Estimates, from a fitted model

# ML-estimated highest phonon frequency [cm-1]; ML-estimated volume modulus [GPa]; ML-estimated formation enthalpy [eV/atom]
ErGaO₃: 690 186 -3.14
Na2Mg3Ge3O10: 870 84 -2.41
Rb₃RhC₆N₆: 2200 18.7 -0.24
NiN₂: 1100 208 0.24
BaIn4Te2O13: 760 139 -1.84
AgHC2N2: 3300 15.5 0.34
GdTaHgO₅: 830 120 -2.74
NaEuC2O6: 1500 69 -2.26
Cs₂Mn₃CoO₈: 700 60 -1.90
In₀.₃₄Ga₀.₆₆As: 260 68 -0.36
NaVOF₄: 980 22.3 -2.82
KSr₂IO₆: 720 82 -2.05
Mg₂SiS₄: 560 60 -1.37
Ti0.7Hf0.3H2 (Fm-3m): 1500 133 -0.48
Rb₃Si₃As₅: 500 22.2 -0.46
RbIn(NH₂)₄: 3300 24.7 -0.27
BaAg₂F₁₂: 630 17.9 -1.50
Li₀.₁₂ZnS₀.₀₈O₁.₉₂: 1000 104 -1.36
In0.6Ga0.4N: 680 151 -0.32
Cu₂As₁.₅₉Ta₀.₄₁O₇ (C2/m, monoclinic): 990 63 -1.43
Li₀.₉₈Mn₀.₆Fe₀.₄O₂: 670 121 -2.09
PrIn₄Ga₃O₁₂: 710 181 -2.26
CsTeBrCl₂: 280 13.1 -1.25
Zn₀.₁₈Ba₂.₈₂Sn₂O₇: 710 131 -2.61
Co₃H₈C₂Br₂O₁₀ (P2₁/c, monoclinic): 3300 37.7 -1.16
VFeBi₀.₈₁Sm₀.₁₉PbO₆: 780 77 -1.87
TaSnP: 370 144 -0.51
Na₇Ti₆ZnO₁₆: 780 94 -2.77
MgCuSe₂O₈ (C2/m, monoclinic): 990 53 -1.25
KRbPtC₂: 1800 36.7 -0.14
Sr₂Pt₁₃Rh₄: 220 196 -0.25
Zn₂FeH₆: 2000 73 -0.03